Formula; Method; Electron injection barrier [eV]
Cr (110)/BaO-terminated BaTiO3 (001) interface; ML-r2SCAN+rVV10 with HSE06 band edges; 0.4
Mo(110) on CuAlO2(01−12) (delafossite structure); ML-r2SCAN+rVV10 with HSE06 band edges; 1.8
Cu3Au (111)/MoO3 (100) interface; ML-r2SCAN+rVV10 with HSE06 band edges; 0.4
Cu3Au(111) on TiO2(101) (rutile structure); ML-r2SCAN+rVV10 with HSE06 band edges; 0.4
CuAu(101) on CaO(110) (rock salt structure); ML-r2SCAN+rVV10 with HSE06 band edges; 2.5
RuAl (110)/KBr (110) interface; ML-r2SCAN+rVV10 with HSE06 band edges; 2.0
Mo(110) on AlN(11−20) (wurtzite structure); ML-r2SCAN+rVV10 with HSE06 band edges; 2.7
Ir (111)/Nb2O5 (100) interface; ML-r2SCAN+rVV10 with HSE06 band edges; 0.8
Os (0001)/Sr-terminated SrZrO3 (010) interface; ML-r2SCAN+rVV10 with HSE06 band edges; 2.1
Zn (0001)/corundum-structured Al2O3 (0001) interface; ML-r2SCAN+rVV10 with HSE06 band edges; 4.9
Co (0001)/Sr-terminated SrZrO3 (010) interface; ML-r2SCAN+rVV10 with HSE06 band edges; 1.8
Zn (0001)/Na2O (111) interface; ML-r2SCAN+rVV10 with HSE06 band edges; 1.7